Task: estimate the ML-r²SCAN+rVV10 result for C<sub>6</sub>H<sub>14</sub>S<sub>2</sub>Te (P2<sub>1</sub>, monoclinic).
Answer: density 1.94 g/cm³

Task: estimate the ML-r²SCAN+rVV10 result for Cs<sub>3</sub>Tl<sub>2</sub>Br<sub>5</sub>Cl<sub>2</sub> (I4/mmm, tetragonal).
Answer: density 4.65 g/cm³

Task: estimate the ML-DFT (r2SCAN) result for Ca<sub>2</sub>YPt<sub>2</sub> (P4/mbm, tetragonal).
Answer: density 7.78 g/cm³

Task: estimate the ML-DFT (r2SCAN) result for CuTmTlTiO<sub>6</sub> (P2<sub>1</sub>/m, monoclinic).
Answer: density 8.16 g/cm³